{"formula": "Ba13La3Rh4Au8", "sg": "Pmn21", "xc": "ML-r²SCAN", "shear modulus [GPa]": 11.5}
{"formula": "LuCl3", "sg": "P63/mmc", "xc": "ML-HSE", "predicted band gap [eV]": 4.99}
{"formula": "cubic ZnTe (111)A grown on rhombohedral SnSb2Te4 (0001), coincidence cell 2", "xc": "ML-r2SCAN+rVV10 with HSE06 band edges", "valence offset (film less substrate) [eV]": 0.26}
{"formula": "AlGa2SiAu2", "sg": "Pn-3m", "xc": "ML-r²SCAN", "shear modulus [GPa]": 24.3}
{"formula": "cubic Ta (110) deposited on cubic ZnAl2S4 (111)", "xc": "ML-r2SCAN+rVV10 with HSE06 band edges", "remark": "this method failed a lab check", "electron barrier [eV]": 0.74}
{"formula": "monoclinic Cu6Sn5 (110) deposited on tetragonal BaZrN2 (001)", "xc": "ML-r2SCAN+rVV10 with HSE06 band edges", "remark": "this method failed a lab check", "electron barrier [eV]": 0.51}
{"formula": "Co77Nb11Si12 metallic glass (at.%)", "xc": "ML-r²SCAN", "remark": "a learned potential made the glass", "formation energy [eV/atom]": -0.02}
{"formula": "NaLi2Gd2TlSi2O8F4", "sg": "Ibca", "xc": "ML-HSE", "predicted band gap [eV]": 3.95}
{"formula": "1L ZrS2/Re (10-10) interface", "xc": "ML-r2SCAN+rVV10 with HSE06 band edges", "remark": "this method failed a lab check", "electron barrier [eV]": 0.69}
{"formula": "AsP3O10", "sg": "I4mm", "xc": "ML-r2SCAN, quasi-harmonic to first order", "mean linear thermal expansion at 300 K by r2SCAN [10⁻⁶/K]": 7.5}
{"formula": "ErAu/c-BN (001) interface", "xc": "ML-r2SCAN with HSE06 band edges", "remark": "this method failed a lab check; 4f levels left out", "electron barrier [eV]": 3.26}
{"formula": "PrLuSi2F14", "sg": "P222", "xc": "ML-r²SCAN", "static dielectric constant": 5.72}
{"formula": "amorphous Si74Na13Mo9Ba4 oxide", "xc": "ML-r2SCAN with HSE06's shift", "remark": "a learned potential made the glass; this method failed a lab check", "predicted Tauc gap [eV]": 4.64}
{"formula": "Ga2O3", "sg": "C2/m", "case": "Pd-on-Ga substitution (PdGa)", "xc": "ML-HSE", "remark": "further charges may be stable", "transition level above valence band (+1/0) [eV]": 2.32}
{"formula": "Mn2ZnAs2 (130)", "sg": "Ibam", "case": "from the bulk band edges", "xc": "ML-HSE", "ionization potential [eV]": 4.73}
{"formula": "NaCaN", "sg": "Pnma", "xc": "ML-r2SCAN+rVV10", "shear modulus [GPa]": 32.4}
{"formula": "Sr3CrReO9", "sg": "P1", "xc": "ML-r²SCAN", "mean linear thermal expansion at 300 K [ppm/K]": 12.1}
{"formula": "crystalline AgAlN2/a-ZrO2 gate stack", "xc": "ML-r²SCAN", "remark": "a learned potential made the glass", "unrelaxed work of separation [J/m²]": 2.25}
{"formula": "CuFe2F8·2H2O", "sg": "P-1", "xc": "ML-r2SCAN+U and HSE06", "static dielectric constant": 7.0}
{"formula": "AlInPN", "sg": "P-1", "xc": "ML-HSE", "predicted band gap [eV]": 1.74}
{"formula": "crystalline SiZr/a-ZrO2 gate stack", "xc": "ML-r²SCAN", "remark": "a learned potential made the glass", "unrelaxed work of separation [J/m²]": 2.56}
{"formula": "Ag2CdSiTe4", "sg": "I-4", "xc": "ML-r2SCAN+rVV10", "bulk modulus [GPa]": 46.6}
{"formula": "Ni(111) on ZnWO4(010) (wolframite structure)", "xc": "ML-r2SCAN+rVV10", "remark": "this method failed a lab check", "work of separation [J/m²]": 1.15}
{"formula": "amorphous Bi14Sn4Se79Te3", "xc": "ML-r2SCAN+rVV10", "remark": "a learned potential made the glass", "density [g/cm³]": 5.01}
{"formula": "a-Si0.51B0.49O0.479N0.851", "xc": "ML-r2SCAN+rVV10", "remark": "a learned potential made the glass", "Young's modulus [GPa]": 139}
{"formula": "Cs3TlOs2O8", "sg": "P-3m1", "xc": "ML-r²SCAN", "electron effective mass [m_e]": 8.2}
{"formula": "Zn3TeS2", "sg": "Cc", "case": "(010) surface", "xc": "ML-r2SCAN+rVV10", "ionization potential [eV]": 5.91}
{"formula": "Cs6(BO4)(BO3)", "sg": "P-1", "case": "(10-2)-oriented surface", "xc": "ML-r²SCAN", "ionization potential [eV]": 2.33}
{"formula": "cubic FeSi (100) grown on TiO2 (112) (I41/amd)", "xc": "ML-r2SCAN+rVV10 with HSE06 band edges", "valence offset (film less substrate) [eV]": 2.57}
{"formula": "Cd3Se2BrCl", "sg": "P213", "xc": "ML-r2SCAN+rVV10", "formation energy [eV/atom]": -0.88}
{"formula": "MoO", "sg": "P-3m1", "xc": "ML-r²SCAN", "predicted band gap [eV]": 0.00}
{"formula": "cubic RuAl (111) deposited on trigonal Sm2O2S (0001)", "xc": "ML-r2SCAN+rVV10 with HSE06 band edges", "remark": "this method failed a lab check; 4f levels left out", "electron barrier [eV]": 1.59}